Q: What does ML-r²SCAN give for Pt and Mn on each other's sites in Nb4MnPt5 (P4/mmm) (charge: 0)?
A: The site-exchange energy for two neighboring atoms is 0.62 eV.

Q: What does an ML model of the study of a defect (r2SCAN+rVV10, against HSE06's band edges) give for germanium-site neodymium in Ge4S3Se (P-1, no. 2) (remark: further charges may be stable)?
A: The ΔHf of the defect at EF = E_VBM + Eg/2 in its most favorable growth limit is 1.17 eV.